Within ML-r²SCAN, B2NiZn4 (R-3m) (remark: probably metallic, and in good metals electrons carry most of the heat) is found to have a minimum lattice thermal conductivity of 1.15 W/(m·K).

Within ML-r²SCAN, FePdSb2Zr2 (I-42d) is found to have an e⁻ polaron binding energy of 13 meV.